Machine-learning estimates, not calculations

With surrogate hybrid DFT (HSE06), we obtain for vacancy-assisted diffusion of substitutional As on O sites in rhombohedral lithium tantalate (singly positive) a migration barrier of 2.41 eV.
With estimated DFT (r2SCAN), we obtain for vacancy-assisted diffusion of substitutional Nb on Zn sites in zinc oxide (net charge 0) a migration barrier of 1.48 eV.
Calculations on Pt diffusing interstitially in zinc blende ZnS (singly positive) with ML-estimated DFT (r2SCAN) yield a migration barrier of 0.48 eV.
Calculations on Ta diffusing interstitially in tetragonal tin monoxide (singly positive) with ML-predicted DFT (r2SCAN) yield a migration barrier of 1.33 eV.
With ML-predicted DFT (r2SCAN), we obtain for Mo diffusing interstitially in ordered zinc blende In$_{0.5}$Ga$_{0.5}$As (net charge 0) a migration barrier of 0.74 eV.
With ML-DFT (r2SCAN), we obtain for vacancy-assisted diffusion of substitutional Y on B sites in zinc blende boron arsenide (triply negative) a migration barrier of 3.95 eV.
Calculations on Pd diffusing interstitially in indium phosphide (singly positive) with surrogate hybrid DFT (HSE06) yield a migration barrier of 0.5 eV.
Calculations on Ge migration by the interstitial mechanism in ZrSiO4 (space group I41/amd) (zircon-type, charge 0) with estimated DFT (r2SCAN) yield a migration barrier of 0.38 eV.
With ML-DFT (r2SCAN), we obtain for B diffusing interstitially in aluminum arsenide (triply positive) a migration barrier of 1.05 eV.
With surrogate hybrid DFT (HSE06), we obtain for Ge diffusing interstitially in garnet YAG (net charge 0) a migration barrier of 0.66 eV.
With ML-DFT (r2SCAN), we obtain for vanadium migration by the interstitial mechanism in MoS2 (space group P63/mmc) (bulk 2H, charge +2) a migration barrier of 1.39 eV.
With surrogate DFT (r2SCAN), we obtain for Mo diffusing interstitially in zinc telluride (doubly positive) a migration barrier of 1.03 eV.